compound & functional & remark & W$_{sep}$ [J/m^2] \\
\hline
V(110) in contact with LiTaO$_3$(11$\bar{2}$0) & ML-r2SCAN+rVV10 & this method failed a lab check & 2.8 \\